A fitted model's guesses for real and hypothetical materials (not calculations)

Task: estimate the ML-r2SCAN+rVV10 result for Pnma PtGe(001) covered by Fm$\bar{3}$m CoSi$_{2}$(110) (remark: this method failed a lab check).
Answer: work of separation 2.37 J/m²

Task: estimate the ML-r²SCAN result for B$_{6}$GdRuSn (Pbam).
Answer: formation energy -0.36 eV/atom

Task: estimate the ML-HSE06 result for CdHfO3 (Imma).
Answer: electronic permittivity 4.38

Task: estimate the ML-r²SCAN result for the LaPd$_{5}$/Si(001) interface, with segregated Y.
Answer: interface energy -1.29 J/m²

Task: estimate the ML-r²SCAN result for glassy Ti$_{0.5}$Al$_{0.31}$Mg$_{0.19}$O$_{1.655}$ (remark: a learned potential made the glass).
Answer: static dielectric constant 17.8

Q: What does ML-r²SCAN give for hexagonal CuDy3GeSe7 (P63) (temperature: 300 K)?
A: The isotopically pure lattice thermal conductivity is 1.09 W/(m K).

Q: What does ML-HSE06 give for Ge$_{2}$MnO$_{6}$ (P$\bar{3}$1m)?
A: The electronic permittivity is 5.36.

Task: estimate the ML-r²SCAN result for Al$_{2}$O$_{5}$Zr (C2/c).
Answer: electronic permittivity 3.77

Task: estimate the ML-HSE06 on a learned potential's paths result for B migration by the vacancy mechanism in InBAs2 (R3m) (charge: 3, path: the easiest).
Answer: migration barrier 1.95 eV

Q: What does ML-r2SCAN+rVV10 give for TaO2At (Cmcm)?
A: The estimated band gap is 0.46 eV.

Task: estimate the ML-r²SCAN result for Au5Sn on Ge(111).
Answer: interface energy 0.23 J/m²

Q: What does ML-HSE06 give for La2MnAlO6 (C2/m)?
A: The estimated band gap is 2.65 eV.

Task: estimate the ML-r²SCAN result for V3Sn on H-terminated diamond(001).
Answer: interface energy 1.74 J/m²

Q: What does ML-r²SCAN give for glassy Te$_{0.74}$Nb$_{0.18}$W$_{0.08}$O$_{2.17}$ (remark: a learned potential made the glass)?
A: The static dielectric constant is 25.9.

Task: estimate the ML model of the study of adsorption in HSE06 (starting from r2SCAN's structures) result for the (110) surface plane of AlIn$_{2}$ (Cmmm).
Answer: adsorption energy of S by HSE06 -1.02 eV

Task: estimate the ML-HSE06 result for LaCo2AlC (Cmcm).
Answer: estimated band gap 0.00 eV

Q: What does ML-r2SCAN with HSE06 band edges give for the H interstitial ($\mathrm{H_{i}}$) in Cd$_{6}$Ge$_{5}$Mg$_{4}$P$_{20}$Si$_{5}$ (Imm2) (at the chemical potential limit most favorable to the defect) (remark: further charges may be stable)?
A: The formation energy with Fermi level in mid gap is 1.19 eV.

Q: What does ML-r2SCAN+rVV10 give for YSb2 (Cmce)?
A: The formation energy is -0.91 eV/atom.

Q: What does ML-r²SCAN give for HfZrV4 (F-43m)?
A: The shear modulus is 15.3 GPa.

Q: What does ML-r2SCAN+rVV10 give for C7H7N3O3 (Pmn21) (at 300 K)?
A: The isotopically pure lattice thermal conductivity is 1.89 W/(m K).

Q: What does ML-r²SCAN give for a neutral missing Zn atom (VZn) in Mg$_{2}$P$_{2}$Zn (Ibca) (Zn-rich)?
A: The formation energy is 2.25 eV.

Q: What does ML-r²SCAN give for the (51$\bar{1}$) surface plane of Au$_{2}$GaPd$_{8}$ (C2/m)?
A: The adsorption energy of H by r2SCAN is -0.67 eV.

Q: What does ML-HSE06+SOC give for an In$_{0.5}$Ga$_{0.5}$As/Al$_{0.4375}$Ga$_{0.5625}$As$_{0.5625}$P$_{0.4375}$ heterostructure, coherently strained to (001)-oriented GaSb (remark: this method failed a lab check)?
A: The electron barrier from the first layer into the second is 0.52 eV.

Q: What does ML-r2SCAN+rVV10 give for the Na(110)/Ti-terminated 211 MAX-type Ti$_{2}$GaC(0001) interface (remark: this method failed a lab check)?
A: The work of separation is 1.42 J/m².